# Output of a DFT surrogate for materials that may not exist

crystal, theory, remark, result
orthorhombic Gd3GaO6(110)/orthorhombic YCuS2(100) heterostructure, ML-r2SCAN+rVV10 with HSE06 band edges, 4f levels left out, barrier height for holes going from Gd3GaO6 to YCuS2 -2.02 eV
tetragonal CdSnP2(110)/tetragonal InGaP2(100) [zincblende (110)] heterostructure, ML-r2SCAN+rVV10 with HSE06 band edges, -, barrier height for holes going from CdSnP2 to InGaP2 -0.05 eV
Pnma CaZrO3(100) on R3m Ga3PO7(11-20), ML-r2SCAN+rVV10 with HSE06 band edges, -, barrier height for holes going from CaZrO3 to Ga3PO7 0.61 eV
Fm-3m Cs2PtCl6(110) on Fdd2 PdF4(110), ML-r2SCAN+rVV10 with HSE06 band edges, -, barrier height for holes going from Cs2PtCl6 to PdF4 1.05 eV